These calculated values have been blurred a little, so none is exact.

For vacancy-mediated carbon diffusion on the oxygen sublattice in bixbyite Y₂O₃ (Ia-3, #206, q=0), the approximate DFT (r2SCAN) E_mig for 3D diffusion is about 2.44 eV.
The hole injection barrier for I41/amd Mo2N(101) on C2/c VS4(11-1) (remark: this method failed a lab check: a barrier's change between two metals on one substrate), according to approximate r2SCAN+rVV10 with HSE06 band edges, is 0.9 eV.
Within approximate hybrid DFT (HSE06), the partition energy in Si₀.₅Ge₀.₅ relative to Si for Si₀.₅Ge₀.₅ on (110) Si with Pb substitution for either Ge or Si at the interface (1.19 x 10^14 cm^-2) (remark: the alloy is an ordered stand-in) comes to 0.14 eV.
The E_mig for 3D diffusion that approximate DFT (r2SCAN) assigns to B migration by the vacancy mechanism in Si (Fd-3m, diamond-cubic, on Si's site, paired with a vacancy of Si, charge 0, unpaired electrons: 1) is 2.8 eV.
For the metastable Ec − ε(2+/+) for a C_O center in monoclinic ZrO₂, the approximate hybrid DFT (HSE06) value is about 2.18 eV.
Estimated hole injection barrier for Ga on GaSb(110) (remark: this method failed a lab check: a barrier's change between two contacts on one III–V crystal; this method failed a lab check: a barrier's change between two nitrides or other such compounds on Si or Ge) (approximate r2SCAN with HSE06 band edges): about -0.1 eV.
Applied to interstitial potassium (Kᵢ) diffusion in AlAs (q=+1), approximate DFT (r2SCAN) gives the E_mig for 3D diffusion as about 1.23 eV.
For Al on Si's site next to B on C's site in 4H-SiC (P63mc), the binding energy of the complex (energy released on pairing) for neutral defects at the approximate hybrid DFT (HSE06) level of theory is 1.17 eV.
With exchange and correlation described by approximate r2SCAN+rVV10 with HSE06 band edges, the ΔEv (RbErS₂ relative to La₂Zr₂O₇) for rhombohedral RbErS₂(0001)/cubic La₂Zr₂O₇(110) (remark: 4f levels left out) is about 1.5 eV.
For the unrelaxed interfacial separation energy per unit area of the crystalline AlMo/a-HfSiO₄ interface, with 4.5 interfacial O atoms per nm² (remark: a learned potential made the glass), approximate DFT (r2SCAN) yields about 2.4 J/m².
The approximate hybrid DFT (HSE06) number for the energy at the Ge site in bulk Si₀.₂₅Ge₀.₇₅ relative to the main interface site of Sb substituting for Ge or Si at the interface of Ge grown on Si₀.₂₅Ge₀.₇₅(001) (1.59 x 10^14 cm^-2) (remark: the alloy is an ordered stand-in) is about 0.0 eV.
With exchange and correlation described by approximate DFT (r2SCAN), the highest saddle-point energy for solute jumps for vacancy-mediated molybdenum diffusion on the titanium sublattice in hcp Ti (P6₃/mmc, #194) is about 0.74 eV.
The short answer is that the approximate hybrid DFT (HSE06) metastable Ec − ε(+/0) for the Va_O–Va_Sc pair in cubic Sc₂O₃ (Ia-3, #206) is about 4.81 eV.
Estimated Eb (solute–vacancy, positive = attractive) for vacancy-mediated platinum diffusion on the tungsten sublattice in W (approximate DFT (r2SCAN)): 0.89 eV.
For the N_O–Va_Al pair in rhombohedral LaAlO₃ (R-3c, #167), approximate hybrid DFT (HSE06) gives the metastable Ec − ε(2-/3-) as about 2.80 eV.
In the case of a Va_O center in monoclinic ZrO₂, the ε(2+/+) − Ev from approximate PBE0 is 3.9 eV.
